At the ML-r2SCAN and r2SCAN+rVV10 level, monoclinic RhCu$_{2}$O$_{5}$ (space group C2/c) shows a static dielectric constant of 30. At the ML-DFT-r2SCAN level, monoclinic PaCs$_{3}$F$_{8}$ (space group C2/c) shows a static dielectric constant of 8. According to ML-r2SCAN and r2SCAN+rVV10, CuNbF8 (space group P21) has a static dielectric constant of 8. At the ML-r2SCAN and r2SCAN+rVV10 level, orthorhombic Ca(OH)$_{2}$·H$_{2}$O (space group Pmc2$_{1}$) shows a static dielectric constant of 7.